amorphous B75Ni25 oxide
functional: ML-r2SCAN+rVV10
remark: a learned potential made the glass
density (d): 2.49 g/cm^3

monoclinic KSb2 in C2/m
functional: ML-r2SCAN and r2SCAN+rVV10
high-frequency dielectric constant ε_∞: 10.1

hexagonal Cd5Al3O12Cl in P63
functional: ML-r2SCAN+U
remark: without LO-TO splitting
highest optical phonon frequency at Γ: 971 cm-1

rhombohedral PdTi8Sb4Te8 (0001) in R-3m
functional: ML-r2SCAN
work function φ: 4.78 eV

hexagonal NaHg2O2Br in P6222
functional: ML-r2SCAN
static relative permittivity: 9.1

PbTiO3/KNbO3 heterojunction on a (001) YIn0.75Lu0.25O3 substrate
functional: an ML model of a dielectric-dependent hybrid + SOC
remark: this method failed a lab check
valence band offset (PbTiO3 relative to KNbO3): 0.85 eV

amorphous Sb20As13Si13Se54
functional: ML-r2SCAN+D3
remark: a learned potential made the glass
estimated electronic gap not counting tail states: 1.74 eV

W36Hf33Se31 glass (at.%)
functional: ML-r2SCAN+rVV10
remark: a learned potential made the glass
formation energy: -0.39 eV/atom